Crystal	Space group	Case	Theory	Remark	Result
Ca2BiAsO6	P4mm	-	ML-DFT (r2SCAN)	-	estimated band gap 2.26 eV
Ba2Mg3F10	C2/m	interstitial F	ML-hybrid DFT (HSE06)	further charges may be stable	transition level above valence band (+1/0) 0.89 eV